| formula | method | interface energy [J/m2] |
|---|---|---|
| Au₅Sn deposited on ZnTe(110) | ML-DFT-r2SCAN | 0.41 |
| ZrNi₂Si₂ deposited on Si(111), with interfacial Sb | ML-DFT-r2SCAN | 1.11 |
| Yb₃Ge₅ deposited on AlSb(001) | ML-DFT-r2SCAN | 0.35 |
| Rh₂P deposited on CdZnTe₂(001) | ML-DFT-r2SCAN | 1.06 |
| NbS deposited on α-Ga₂O₃(0001) | ML-DFT-r2SCAN | -0.10 |
| Ni3B on CdTe(001) | ML-DFT-r2SCAN | 1.29 |
| Sb deposited on O-terminated diamond(100) | ML-DFT-r2SCAN | -1.39 |
| Yb deposited on Ga₂AsSb(110) | ML-DFT-r2SCAN | -2.47 |
| CoSi deposited on CdS(0001̄) | ML-DFT-r2SCAN | 1.81 |
| Hf₂Ga₃ deposited on BP(110) | ML-DFT-r2SCAN | 1.38 |
| Mg2Y on InP(001) | ML-DFT-r2SCAN | -1.32 |
| TaB₂ deposited on Ga₂AsP(110) | ML-DFT-r2SCAN | 1.20 |
| Zr deposited on 4H-SiC(0001) | ML-DFT-r2SCAN | -0.42 |
| Ni2In3 on In2AsP(110) | ML-DFT-r2SCAN | 0.83 |
| FeGe on InGaP2(001) | ML-DFT-r2SCAN | 1.33 |
| Er₃Si₅ deposited on 6H-SiC(0001̄) | ML-DFT-r2SCAN | 1.38 |
| CoGa₃ deposited on AlP(001) | ML-DFT-r2SCAN | 0.97 |
| TiPt8 on InGaAs2(001) | ML-DFT-r2SCAN | 0.32 |
| TiH2 on c-BN(001) | ML-DFT-r2SCAN | 2.66 |
| BaSi on O-terminated diamond(001) | ML-DFT-r2SCAN | -3.95 |
| CoSi deposited on AlN(101̄0) | ML-DFT-r2SCAN | 2.66 |
| α-FeSi₂ deposited on InP(110) | ML-DFT-r2SCAN | 1.75 |
| WNi₄ deposited on diamond(110) | ML-DFT-r2SCAN | 3.76 |
| IrTe₂ deposited on GaN(0001) | ML-DFT-r2SCAN | 1.38 |